Machine-learning estimates, not calculations

- CuTe(001) [Pmmn] on RuO2(110) [P42/mnm]: surrogate r2SCAN+rVV10 interface separation energy 0.47 J m⁻²
- Cu3Al(001) [Pmmn] on Nb3Au(100) [Pm-3n]: surrogate r2SCAN+rVV10 interface separation energy 3.51 J m⁻²